Surrogate-model predictions

| crystal | space group | system | theory | remark | result |
|---|---|---|---|---|---|
| α-Al2O3 | - | Hf on Al's site next to interstitial Cl | ML-predicted HSE06 | shallow levels aren't counted | transition level below conduction band (+2/+1) 5.5 eV |
| ferroelectric orthorhombic HfO2 | - | nearest-neighbor pair of substitutional N on the O sublattice and a Be atom occupying a Hf site | ML-estimated HSE06 | - | binding energy (positive if they attract) (Fermi level at the host's own trapped hole's level) 2.29 eV |
| cassiterite (SnO2) | - | Cl_O-Li_Sn complex | ML-estimated HSE06 | - | binding energy (Fermi level at the conduction band's bottom) 2.45 eV |
| 4H-SiC | - | Cl occupying one Si site and Mg occupying one Si site side by side | estimated HSE06 | - | fixed-charge binding energy for Cl_Si(+2) + Mg_Si(-2) → Cl_Si–Mg_Si(0) 2.28 eV |
| rhombohedral LaAlO3 | R-3c | Cu occupying one La site directly beside the As_Al substitutional defect | estimated HSE06 | - | binding energy of the -4 complex 0.05 eV |
| HfZrO4 | Pc | S on O's site next to Si on Hf's site, an ordered alloy | ML-predicted HSE06 | - | binding energy (positive if they attract) (S_O(0) + Si_Hf(-1) → S_O–Si_Hf(-1)) 1.11 eV |
| cuprite Cu2O | - | Ga_Cu-Ge_Cu complex | ML-HSE06 | shallow levels aren't counted | distance of the +2/+1 level below the conduction band 1.33 eV |
| zinc-blende ZnSe | F-43m | nearest-neighbour configuration of the La-on-Zn substitution and a single N atom replacing Se | ML-estimated HSE06 | - | binding energy (positive if they attract) (La_Zn(+1) + N_Se(-1) → La_Zn–N_Se(0)) 0.82 eV |